Estimates from a network trained on simulations.

ML-r2SCAN on a learned potential's paths run on Mn₂FeRu [I4̄m2], vacancy-mediated Fe self-diffusion, path: the easiest finished: migration energy ΔEm = 1.2 eV
ML-r2SCAN on a learned potential's paths run on AgYS2 [I-42d], Ag migration by the vacancy mechanism, charge: 1, path: the easiest finished: migration energy ΔEm = 0.4 eV
ML-r2SCAN+rVV10 on a learned potential's paths run on CdIn₂SnSb₄ [I4̄2m], Sb hopping between interstitial positions, path: the easiest finished: migration energy ΔEm = 0.4 eV
ML-r2SCAN+rVV10 on a learned potential's paths run on RbSbCl₆ [C2/c], Cl hopping between interstitial positions, ion charge: -1, path: the easiest finished: migration energy ΔEm = 0.5 eV
ML-HSE06 on a learned potential's paths run on Cu₃V₂O₈ [P1̄], vacancy-mediated Cu self-diffusion, ion charge: 2, path: the easiest finished: migration energy ΔEm = 0.9 eV
ML-r2SCAN on a learned potential's paths run on MoPt [P4/mmm], Mo hopping between interstitial positions, path: the easiest finished: migration energy ΔEm = 0.8 eV
ML-r2SCAN on a learned potential's paths run on BaBiO(BO₃) [Pnma], vacancy-mediated Ba self-diffusion, ion charge: 2, path: the easiest finished: migration energy ΔEm = 2.5 eV
ML-r2SCAN+rVV10 on a learned potential's paths run on Sr₂Ni₃ZnAs₄ [P4̄m2], vacancy-mediated Ni self-diffusion, path: the easiest finished: migration energy ΔEm = 1.3 eV
ML-r2SCAN on a learned potential's paths run on V₂O₅ [C2/c], vacancy-mediated O self-diffusion, ion charge: -2, path: the easiest finished: migration energy ΔEm = 0.9 eV
ML-r2SCAN on a learned potential's paths run on Ba₃VGe₂ [Pnma], Ba hopping between interstitial positions, path: the easiest finished: migration energy ΔEm = 0.3 eV
ML-r2SCAN on a learned potential's paths run on EuAl [Pmmn], Al hopping between interstitial positions, path: the easiest finished: migration energy ΔEm = 0.6 eV
ML-r2SCAN on a learned potential's paths run on Ag₁₂Au₁₇ [I4̄3m], Ag hopping between interstitial positions, path: the easiest finished: migration energy ΔEm = 0.3 eV
ML-r2SCAN on a learned potential's paths run on RaCa₇W₈O₃₂ [C2], vacancy-mediated W self-diffusion, ion charge: 2, path: the easiest finished: migration energy ΔEm = 2.2 eV
ML-r2SCAN on a learned potential's paths run on DyYScPaO₇ [P2/c], vacancy-mediated O self-diffusion, ion charge: -2, path: the easiest finished: migration energy ΔEm = 0.6 eV
ML-r2SCAN+rVV10 on a learned potential's paths run on Bi₂Te₃ [R3̄m], vacancy-mediated Bi self-diffusion, ion charge: 3, path: the easiest finished: migration energy ΔEm = 1.4 eV
ML-r2SCAN+rVV10 on a learned potential's paths run on YBS₃ [P2₁/c], vacancy-mediated Y self-diffusion, ion charge: 2, path: the easiest finished: migration energy ΔEm = 1.6 eV
ML-r2SCAN on a learned potential's paths run on BaNbO₃ [Pm3̄m], O hopping between interstitial positions, path: the easiest finished: migration energy ΔEm = 0.6 eV
ML-r2SCAN on a learned potential's paths run on Ho₂O₂Se [I4/mmm], vacancy-mediated O self-diffusion, ion charge: 2, path: the easiest finished: migration energy ΔEm = 0.9 eV
ML-r2SCAN on a learned potential's paths run on inverse spinel Cd₂SnO₄ [P4₁22], Cd hopping between interstitial positions, ion charge: 2, path: the easiest finished: migration energy ΔEm = 0.2 eV
ML-HSE06 on a learned potential's paths run on Ba₃Ra₂₁Ge₈O₈ [Pnma], vacancy-mediated Ra self-diffusion, ion charge: 2, path: the easiest finished: migration energy ΔEm = 0.6 eV
ML-r2SCAN+rVV10 on a learned potential's paths run on GaS [P-3c1], S migration by the interstitial mechanism, path: the easiest finished: migration energy ΔEm = 0.7 eV
ML-r2SCAN on a learned potential's paths run on SrHf7N8 [Fm-3m], N migration by the vacancy mechanism, path: the easiest finished: migration energy ΔEm = 3.1 eV
ML-r2SCAN on a learned potential's paths run on Ra₂ZrO₄ [I4/mmm], vacancy-mediated Ra self-diffusion, ion charge: 2, path: the easiest finished: migration energy ΔEm = 1.8 eV
ML-HSE06 on a learned potential's paths run on TaTi₂FeTcO₁₀ [P1̄], vacancy-mediated Ta self-diffusion, ion charge: 2, path: the easiest finished: migration energy ΔEm = 3.0 eV
ML-r2SCAN on a learned potential's paths run on Ho₆FeSb₂ [P6̄2m], Fe hopping between interstitial positions, path: the easiest finished: migration energy ΔEm = 0.9 eV
ML-r2SCAN on a learned potential's paths run on SrO₂ [I4₁/acd], vacancy-mediated O self-diffusion, ion charge: 2, path: the easiest finished: migration energy ΔEm = 0.9 eV
ML-HSE06 on a learned potential's paths run on VSrO₂ [R3̄m], vanadium hopping between interstitial positions, ion charge: 1, path: the easiest finished: migration energy ΔEm = 1.2 eV
ML-r2SCAN on a learned potential's paths run on BaSb₂O₆ [Pbam], vacancy-mediated O self-diffusion, ion charge: -2, path: the easiest finished: migration energy ΔEm = 0.8 eV
ML-HSE06 on a learned potential's paths run on Sr₂CoNbO₆ [Fm3̄m], Sr hopping between interstitial positions, ion charge: 2, path: the easiest finished: migration energy ΔEm = 1.6 eV
ML-HSE06 on a learned potential's paths run on LiMg₂GaSe₄ [Pmn2₁], vacancy-mediated Li self-diffusion, ion charge: 1, path: the easiest finished: migration energy ΔEm = 0.7 eV
ML-r2SCAN+U on a learned potential's paths run on CuBe2CoO4 [R-3m], Co migration by the vacancy mechanism, charge: 2, path: the easiest finished: migration energy ΔEm = 2.1 eV
ML-r2SCAN on a learned potential's paths run on PtIn₂ [I4₁/amd], vacancy-mediated In self-diffusion, path: the easiest finished: migration energy ΔEm = 0.6 eV